Values estimated by a neural network for possibly hypothetical materials

We ran ML-DFT-r2SCAN on a stack with a mixed oxide of vanadium (75%) and lithium (25%) between amorphous SiO$_2$ and amorphous HfO$_2$ (remark: a learned potential made the glass; this method failed a lab check; the HfO2 is largely crystalline) and found that its threshold shift is -0.522 V. When a stack with a mixed oxide of calcium (75%) and polonium (25%) between amorphous SiO$_2$ and amorphous HfO$_2$ is calculated with ML-DFT-r2SCAN (remark: a learned potential made the glass; this method failed a lab check; the HfO2 is largely crystalline), the threshold shift is -0.982 V.